At the ML-HSE06 level, a lithium-on-samarium substitution in rubidium samarium fluoride RbSm3F10 (Fm-3m) (remark: further charges may be stable; 4f levels left out) shows a trap level E_t − E_v (0/−1) of 1.73 eV.

At the ML-HSE06 level, a lithium-on-barium substitution in barium beryllium antimonide BaBe2Sb2 (P-3m1) (remark: further charges may be stable) shows a trap level E_t − E_v (0/−1) of 0.00 eV.

According to ML-r²SCAN with HSE06 band edges, a lithium-on-strontium substitution in strontium copper hydride Sr2CuH5 (Ama2) (remark: further charges may be stable) has a trap level E_t − E_v (0/−1) of 0.70 eV.

At the ML-HSE06 level, Li on Zn's site in Zn2Sn2As3P (C2) (remark: further charges may be stable) shows a trap level E_t − E_v (0/−1) of 0.01 eV.

At the ML-HSE06 level, As on O's site in Y3AsO3 (C2/m) (remark: further charges may be stable) shows a trap level E_t − E_v (0/−1) of 0.11 eV.

According to ML-r²SCAN with HSE06 band edges, a potassium-on-barium substitution in W2Zn2SrBa3O12 (R3m) (remark: further charges may be stable) has a trap level E_t − E_v (0/−1) of 0.77 eV.

At the ML-r²SCAN with HSE06 band edges level, an aluminum interstitial in strontium aluminum fluoride Sr3Al2F12 (Pnnm) (remark: further charges may be stable) shows a trap level E_t − E_v (0/−1) of 8.12 eV.

According to ML-r²SCAN with HSE06 band edges, a sulfur antisite on the calcium site in Ca4P6N12S (P-1) (remark: further charges may be stable) has a trap level E_t − E_v (0/−1) of 2.07 eV.

According to ML-HSE06, a nitrogen-on-sulfur substitution in sodium scandium indium sulfide Na4Sc3InS8 (R-3m) (remark: further charges may be stable) has a trap level E_t − E_v (0/−1) of 0.47 eV.

At the ML-r²SCAN with HSE06 band edges level, a nitrogen-on-sulfur substitution in RuPS (P21/c) (remark: further charges may be stable) shows a trap level E_t − E_v (0/−1) of 0.49 eV.

At the ML-HSE06 level, the hydrogen vacancy in Si10H14Sn2I2N4Se2 (P21/c) (remark: further charges may be stable) shows a trap level E_t − E_v (0/−1) of 1.66 eV.

At the ML-r²SCAN with HSE06 band edges level, a magnesium-on-manganese substitution in MnYP2S6 (Cmc21) (remark: further charges may be stable) shows a trap level E_t − E_v (0/−1) of 1.74 eV.